Approximate values: calculated results with some random noise added.

Method: approximate DFT (r2SCAN); property: upper bound on the migration barrier (in all three dimensions); structure: P migration by the vacancy mechanism in AlN (P63mc, wurtzite, on N's site, paired with a vacancy of N, charge +1); value: 4.70 eV.
In this work, the upper bound on the migration barrier (in all three dimensions) for migration of the Pd interstitial in polar orthorhombic HfO$_{2}$ (2+ charge state) at the approximate DFT (r2SCAN) level is 4.58 eV.
We report the approximate DFT (r2SCAN) upper bound on the migration barrier (in all three dimensions) for migration of the Zn interstitial in monoclinic ZrO$_{2}$ (2+ charge state) as about 2.27 eV.
Approximate DFT (r2SCAN) | migration of the S interstitial in wurtzite AlN (2- charge state) (remark: r2SCAN's barrier changed by +0.35 eV from the smaller supercell to the larger, so it may not be converged in the cell's size) | upper bound on the migration barrier (in all three dimensions) | 1.66 eV
This section concerns migration of the Ga interstitial in rhombohedral YOF (3+ charge state) (remark: In r2SCAN a form with the displaced host atom further from the guest, or the host further rearranged, lies up to 0.4 eV below the lowest compact form; In r2SCAN the search met a form with two or more host atoms on other elements' sites, 2.1 eV under the path's top), whose upper bound on the migration barrier (in all three dimensions) in approximate DFT (r2SCAN) is 3.34 eV.
For migration of the Al interstitial in hexagonal La$_{2}$O$_{3}$ (3+ charge state) (remark: The lowest form distorts the whole of the smaller supercell, so paths through it had only the larger one's lighter search; The lowest form's or the saddle's largest moves, in the smaller cell and then in HSE06, add up to over 0.8 Å, so HSE06's value is less sure), approximate DFT (r2SCAN) gives the upper bound on the migration barrier (in all three dimensions) as about 2.9 eV.
Density functional theory with approximate DFT (r2SCAN) puts the upper bound on the migration barrier (in all three dimensions) for migration of the F interstitial in β-Ga$_{2}$O$_{3}$ (1- charge state) at 1.72 eV.
